Approximate values from a learned model for materials that may not exist (not calculations):

amorphous As77Y14Sc9 oxide by ML-HSE06 (remark: a learned potential made the glass) -> estimated band gap (tail states included) 4.62 eV
Si-Sc-Al-O-N glass (cation ratio Si:Sc:Al = 89:6:5, N/(N+O) = 0.12) by ML-r2SCAN (remark: a learned potential made the glass) -> estimated band gap (tail states included) 3.80 eV
Si0.57Ta0.43Ox glass by ML-r2SCAN (remark: a learned potential made the glass) -> estimated band gap (tail states included) 4.04 eV
amorphous As13Te18S44Se25 by ML-r2SCAN+D3 (remark: a learned potential made the glass) -> estimated Eg (without band tails) 1.47 eV
amorphous Sr66Sb34 oxynitride with 38% N by ML-HSE06 (remark: a learned potential made the glass) -> estimated band gap (tail states included) 2.73 eV
amorphous Si81Al19 oxynitride with 37% N by ML-HSE06 (remark: a learned potential made the glass) -> estimated band gap (tail states included) 4.71 eV
Ta-Si-O-N glass (cation ratio Ta:Si = 56:44, N/(N+O) = 0.31) by ML-r2SCAN (remark: a learned potential made the glass) -> estimated band gap (tail states included) 2.45 eV
Ga–As–Te–S glass (11 at.% Ga, 13 at.% As, 21 at.% Te and 55 at.% S) by ML-HSE06 (remark: a learned potential made the glass) -> estimated Eg (without band tails) 1.72 eV
amorphous Si75Mg25 oxynitride with 15% N by ML-r2SCAN (remark: a learned potential made the glass) -> estimated band gap (tail states included) 3.74 eV
Si-Sr-O-N glass (cation ratio Si:Sr = 81:19, N/(N+O) = 0.22) by ML-r2SCAN (remark: a learned potential made the glass) -> estimated band gap (tail states included) 3.55 eV
amorphous Se95La5 oxide by ML-HSE06 (remark: a learned potential made the glass) -> estimated band gap (tail states included) 4.22 eV
Ga–Ge–As–Se glass (23 at.% Ga, 12 at.% Ge, 20 at.% As and 45 at.% Se) by ML-r2SCAN+D3 (remark: a learned potential made the glass) -> estimated Eg (without band tails) 1.69 eV
amorphous Si83Sc11Ti6 oxynitride with 29% N by ML-r2SCAN (remark: a learned potential made the glass) -> estimated band gap (tail states included) 2.41 eV
arsenic-tellurium glass (25 at.% As and 75 at.% Te) by ML-HSE06 (remark: a learned potential made the glass) -> estimated Eg (without band tails) 1.21 eV
amorphous Ge63Al37 oxynitride with 5% N by ML-r2SCAN (remark: a learned potential made the glass) -> estimated band gap (tail states included) 3.29 eV
amorphous Si75Al17Y8 oxide by ML-r2SCAN (remark: a learned potential made the glass) -> estimated band gap (tail states included) 4.82 eV
As–Se glass (14 at.% As and 86 at.% Se) by ML-r2SCAN+D3 (remark: a learned potential made the glass) -> estimated Eg (without band tails) 1.61 eV
Ga–Ge–Sb–Se glass (14 at.% Ga, 16 at.% Ge, 28 at.% Sb and 42 at.% Se) by ML-HSE06 (remark: a learned potential made the glass) -> estimated Eg (without band tails) 1.67 eV
SiMgOx glass (Si:Mg = 93:7) by ML-r2SCAN (remark: a learned potential made the glass) -> estimated band gap (tail states included) 4.91 eV
Sr-Si-Mg-O-N glass (cation ratio Sr:Si:Mg = 80:17:3, N/(N+O) = 0.2) by ML-r2SCAN (remark: a learned potential made the glass) -> estimated band gap (tail states included) 2.02 eV
Ga–Te–Se–S glass (21 at.% Ga, 6 at.% Te, 32 at.% Se and 41 at.% S) by ML-r2SCAN+D3 (remark: a learned potential made the glass) -> estimated Eg (without band tails) 1.21 eV
Ge–As–Te glass (32 at.% Ge, 15 at.% As and 53 at.% Te) by ML-HSE06 (remark: a learned potential made the glass) -> estimated Eg (without band tails) 1.28 eV
amorphous As32Sb21Ge8Se39 by ML-r2SCAN+D3 (remark: a learned potential made the glass) -> estimated Eg (without band tails) 1.36 eV
Si-Y-O-N glass (cation ratio Si:Y = 57:43, N/(N+O) = 0.37) by ML-r2SCAN (remark: a learned potential made the glass) -> estimated band gap (tail states included) 3.50 eV
Si-Na-Al-O-N glass (cation ratio Si:Na:Al = 76:15:9, N/(N+O) = 0.4) by ML-HSE06 (remark: a learned potential made the glass) -> estimated band gap (tail states included) 4.38 eV
Si0.73Y0.19Al0.08Ox glass by ML-HSE06 (remark: a learned potential made the glass) -> estimated band gap (tail states included) 5.91 eV
Ge–Sb–Te–Se glass (24 at.% Ge, 31 at.% Sb, 19 at.% Te and 26 at.% Se) by ML-HSE06 (remark: a learned potential made the glass) -> estimated Eg (without band tails) 1.38 eV
Ge–As–Se–S glass (11 at.% Ge, 10 at.% As, 35 at.% Se and 44 at.% S) by ML-r2SCAN+D3 (remark: a learned potential made the glass) -> estimated Eg (without band tails) 2.02 eV
Ga–As–Te glass (9 at.% Ga, 11 at.% As and 80 at.% Te) by ML-r2SCAN+D3 (remark: a learned potential made the glass) -> estimated Eg (without band tails) 0.89 eV
Ge–Sb–Te glass (18 at.% Ge, 8 at.% Sb and 74 at.% Te) by ML-r2SCAN+D3 (remark: a learned potential made the glass) -> estimated Eg (without band tails) 0.91 eV
amorphous Si68Ta32 oxynitride with 40% N by ML-HSE06 (remark: a learned potential made the glass) -> estimated band gap (tail states included) 3.23 eV
As–Sb–Se glass (34 at.% As, 19 at.% Sb and 47 at.% Se) by ML-r2SCAN+D3 (remark: a learned potential made the glass) -> estimated Eg (without band tails) 1.48 eV